Task: estimate the ML-HSE result for Na₂Ti₁₂Se₂₅ in P1, no. 1.
Answer: static dielectric constant ε0 38.1